Properties predicted by machine learning for possibly hypothetical materials (not first-principles results):

When a vanadium dopant on a Si site in Ba2SiSe4 in P21/m is calculated with ML-DFT-HSE06 (remark: further charges may be stable), the transition level ε(0/−1) measured from the VBM is 1.48 eV.
When an O vacancy defect (VO) in beta-CaCr2O4 is calculated with ML-DFT-HSE06 (remark: further charges may be stable), the transition level ε(0/−1) measured from the VBM is 3.80 eV.
We ran ML-DFT-HSE06 on a vanadium dopant on a B site in BN in P63mc (remark: further charges may be stable) and found that its transition level ε(0/−1) measured from the VBM is 4.70 eV.
When interstitial H in MgNb2O6 in Pbcn is calculated with ML-DD-RSH-CAM (remark: further charges may be stable), the transition level ε(0/−1) measured from the VBM is 5.51 eV.